ML-r²SCAN+rVV10 with HSE06 band edges predicts that the LaCoOS(102) [P4/nmm]/MgAl2O4(110) heterojunction has a VBM of the film relative to the substrate of 3.48 eV.
ML-r²SCAN+rVV10 predicts that MoMnTeO6 in bilayer form (remark: this method failed a lab check) has a work of separation of 0.541 J m⁻².
ML-DFT-r2SCAN gives a dilute Tc dopant in fcc Ga a heat of solution ΔH_sol from the pure element of -0.30 eV.
ML-HSE06 + spin-orbit coupling gives the interface of Al0.625Ga0.375As0.8125P0.1875 with AlxGa1−xAs (x = 0.125) (substrate: GaAs(001)) (remark: this method failed a lab check) a VBM of the first layer relative to the second layer of -0.36 eV.
ML-DFT-r2SCAN gives a-Si63B15Cu11Ta11 (remark: a learned potential made the glass) a formation energy E_f of 0.22 eV per atom.
ML-DFT-HSE06 gives Ca2Pd3MgSi4 (space group P-4m2) a predicted band gap of 0.00 eV.
ML-r²SCAN+rVV10 with HSE06 band edges predicts that an Ac(100)/NbO2(101) stack (remark: this method failed a lab check) has a Schottky barrier to the conduction band of 0.35 eV.
ML-DFT-r2SCAN gives a-Ge34Te50S16 (remark: a learned potential made the glass) an εs of 21.0.